ML-r2SCAN meta-GGA predicts that CaSi2O5 (C2/c) (at 300 K) has an isotopically pure lattice thermal conductivity of 10.8 W/(m K). ML-r2SCAN meta-GGA gives Ca3Al2N4 (Pnna) a mean lattice thermal conductivity with one isotope of each element at 300 K by the Boltzmann equation in r2SCAN of 4.4 W/(m K). ML-r2SCAN meta-GGA gives C32H36N2 (P-1) (temperature: 300) a mean lattice thermal conductivity with one isotope of each element at 300 K by the Boltzmann equation in r2SCAN of 1.56 W/(m K). ML-r2SCAN meta-GGA predicts that Zr2SnO5 (Pmmn) has a mean lattice thermal conductivity with one isotope of each element at 300 K by the Boltzmann equation in r2SCAN of 4.2 W/(m K). ML-r2SCAN meta-GGA predicts that Mg4SnS6 (Cc) (at 300 K) has an isotopically pure lattice thermal conductivity of 2.49 W/(m K). ML-r2SCAN+rVV10 gives BiOCl (P4/nmm) (at 300 K) an isotopically pure lattice thermal conductivity of 4.0 W/(m K). ML-r2SCAN meta-GGA predicts that AsNbO5 (P4/n) (at 300 K) has an isotopically pure lattice thermal conductivity of 10.0 W/(m K). ML-r2SCAN meta-GGA predicts that Ba4Te3S9 (Cmm2) has a mean lattice thermal conductivity with one isotope of each element at 300 K by the Boltzmann equation in r2SCAN of 0.53 W/(m K). ML-r2SCAN+rVV10 gives LuZnThN3 (R3m) (temperature: 300) a mean lattice thermal conductivity with one isotope of each element at 300 K by the Boltzmann equation in r2SCAN of 8.5 W/(m K). ML-r2SCAN meta-GGA gives CaTl2F8 (P4/mmm) (at 300 K) an isotopically pure lattice thermal conductivity of 1.87 W/(m K). ML-r2SCAN meta-GGA predicts that LuVRh2SbAs (P-4m2) (temperature: 300) has a mean lattice thermal conductivity with one isotope of each element at 300 K by the Boltzmann equation in r2SCAN of 9.0 W/(m K). ML-r2SCAN+rVV10 predicts that Nb2Pd3Se8 (Pbam) has a mean lattice thermal conductivity with one isotope of each element at 300 K by the Boltzmann equation in r2SCAN of 8.9 W/(m K). ML-r2SCAN meta-GGA predicts that MgH2Se2O8 (P21/c) (at 300 K) has an isotopically pure lattice thermal conductivity of 1.66 W/(m K). ML-r2SCAN+rVV10 predicts that Ag3InHfTe4 (P21/m) (temperature: 300) has a mean lattice thermal conductivity with one isotope of each element at 300 K by the Boltzmann equation in r2SCAN of 0.313 W/(m K). ML-r2SCAN meta-GGA predicts that Ba2ScTlInBiO8 (P-4) (at 300 K) has an isotopically pure lattice thermal conductivity of 1.97 W/(m K). ML-r2SCAN meta-GGA predicts that CsSnBi (P-4m2) has a mean lattice thermal conductivity with one isotope of each element at 300 K by the Boltzmann equation in r2SCAN of 0.249 W/(m K). ML-r2SCAN+rVV10 gives Pr2GeBr2 (P-3m1) a mean lattice thermal conductivity with one isotope of each element at 300 K by the Boltzmann equation in r2SCAN of 4.7 W/(m K). ML-r2SCAN+U predicts that Sc9B2Sb3O23 (P2221) (at 300 K) has an isotopically pure lattice thermal conductivity of 3.6 W/(m K). ML-r2SCAN meta-GGA gives BaLaTcN4 (P1) (temperature: 300) a mean lattice thermal conductivity with one isotope of each element at 300 K by the Boltzmann equation in r2SCAN of 1.93 W/(m K). ML-r2SCAN meta-GGA gives InSiF7 (C2/m) (temperature: 300) a mean lattice thermal conductivity with one isotope of each element at 300 K by the Boltzmann equation in r2SCAN of 3.03 W/(m K). ML-r2SCAN meta-GGA gives SmYS3 (Pna21) a mean lattice thermal conductivity with one isotope of each element at 300 K by the Boltzmann equation in r2SCAN of 1.73 W/(m K). ML-r2SCAN+rVV10 predicts that B3TeAsSe2 (P3m1) (at 300 K) has an isotopically pure lattice thermal conductivity of 65 W/(m K). ML-r2SCAN+rVV10 gives Na2MgSnSe4 (I-42m) a mean lattice thermal conductivity with one isotope of each element at 300 K by the Boltzmann equation in r2SCAN of 1.06 W/(m K). ML-r2SCAN meta-GGA predicts that RbAl3P2Se2 (P-4m2) (at 300 K) has an isotopically pure lattice thermal conductivity of 5.2 W/(m K). ML-r2SCAN+rVV10 predicts that Hf3O2S4 (P1) has a mean lattice thermal conductivity with one isotope of each element at 300 K by the Boltzmann equation in r2SCAN of 6.6 W/(m K). ML-r2SCAN meta-GGA predicts that CaLu2O4 (Pnma) has a mean lattice thermal conductivity with one isotope of each element at 300 K by the Boltzmann equation in r2SCAN of 3.3 W/(m K). ML-r2SCAN meta-GGA gives Ca2GeSi3O10 (P21) (at 300 K) an isotopically pure lattice thermal conductivity of 2.16 W/(m K). ML-r2SCAN meta-GGA gives Ga14SiAg14Te8Se22 (C2) a mean lattice thermal conductivity with one isotope of each element at 300 K by the Boltzmann equation in r2SCAN of 0.50 W/(m K). ML-r2SCAN+rVV10 predicts that Li2MgSiTe4 (C2/m) has a mean lattice thermal conductivity with one isotope of each element at 300 K by the Boltzmann equation in r2SCAN of 1.51 W/(m K). ML-r2SCAN meta-GGA predicts that Li2Y3IO6 (P4/mmm) (at 300 K) has an isotopically pure lattice thermal conductivity of 5.1 W/(m K). ML-r2SCAN meta-GGA gives Ti2BeCdCu4S8 (P-1) a mean lattice thermal conductivity with one isotope of each element at 300 K by the Boltzmann equation in r2SCAN of 1.76 W/(m K). ML-r2SCAN+U+rVV10 gives MnO(OH)2 (C2/c) (at 300 K) an isotopically pure lattice thermal conductivity of 23.3 W/(m K).